| formula | space group | theory | electron effective mass [m_0] |
|---|---|---|---|
| Gd6CoCl10 | P-1 | ML-r²SCAN+rVV10 | 17 |
| NaF·4H2O | P2_1/c | ML-r²SCAN+rVV10 | 0.6 |
| Mg3CaRu2O9 | P-3m1 | ML-DFT (r2SCAN) | 2.2 |
| Ba3Si6P2O20 | P1 | ML-DFT (r2SCAN) | 0.5 |